Machine-learning estimates, not calculations

Compound  System  Functional  Remark  Transition level ε(+7/+5) measured from the VBM [eV]
monoclinic HfO₂  Se(O)-Liᵢ associate  estimated HSE  shallow levels aren't counted  0.53